Estimates for ideal, clean interfaces

Cmcm ZrGe2(010) on R-3m Bi2Te2Se(0001) by ML-r2SCAN+rVV10 (remark: this method failed a lab check: work of separation) → work of separation 1 J m-2
ZrB<sub>12</sub>(110) on ferroelectric orthorhombic HfO<sub>2</sub>(110) by ML-r2SCAN+rVV10 (remark: this method failed a lab check: work of separation) → work of separation 2.8 J m-2
LaMg(100) on Hf<sub>3</sub>Ge<sub>2</sub>(111) by ML-r2SCAN+rVV10 → work of separation 2.4 J m-2
P4/nmm ZrSiS(001) on P4/nmm LaCuOS(001) by ML-r2SCAN+rVV10 (remark: this method failed a lab check: work of separation) → work of separation 0.9 J m-2
AlGa<sub>3</sub>N<sub>4</sub>(010) [wurtzite (11-20)] on BiGaO<sub>3</sub>(010) by ML-r2SCAN+rVV10 → work of separation 1.1 J m-2
I4/mmm TiAl3(101) on P63mc ZnO(10-10) by ML-r2SCAN+rVV10 (remark: this method failed a lab check: work of separation) → work of separation 2.1 J m-2
Nb<sub>5</sub>Se<sub>4</sub>(100) on PdTe<sub>2</sub>(0001) by ML-r2SCAN+rVV10 → work of separation 0.4 J m-2
interface between Ca(001) and baryte-structured BaSO<sub>4</sub>(100) by ML-r2SCAN+rVV10 (remark: this method failed a lab check: a work of adhesion's change between two substrates) → work of separation 1 J m-2
Ru<sub>2</sub>Si(100) on YGa<sub>2</sub>(10-11) by ML-r2SCAN+rVV10 → work of separation 3.5 J m-2
SrCl<sub>2</sub>(111) on Te(10-10) by ML-r2SCAN+rVV10 → work of separation 0.2 J m-2
Mg<sub>2</sub>Si(110) on tetragonal ZrO<sub>2</sub>(100) by ML-r2SCAN+rVV10 → work of separation 1.4 J m-2
Zr<sub>3</sub>AlN(001) on K<sub>3</sub>P(10-10) by ML-r2SCAN+rVV10 (remark: this method failed a lab check: work of separation) → work of separation 1.2 J m-2
Ta<sub>2</sub>Se(001) on MoSi<sub>2</sub>(110) by ML-r2SCAN+rVV10 → work of separation 0.8 J m-2
interface between Y(0001) and K-terminated cubic perovskite-structured KMgF<sub>3</sub>(001) by ML-r2SCAN+rVV10 (remark: this method failed a lab check: a work of adhesion's change between two substrates) → work of separation 0.5 J m-2
Pm-3m VIr3(111) on C2/m Lu2Si2O7(110) by ML-r2SCAN+rVV10 (remark: this method failed a lab check: work of separation) → work of separation 1.3 J m-2
Bi<sub>2</sub>SiO<sub>5</sub>(100) on Ba<sub>4</sub>Sb<sub>2</sub>O(001) by ML-r2SCAN+rVV10 → work of separation 1.4 J m-2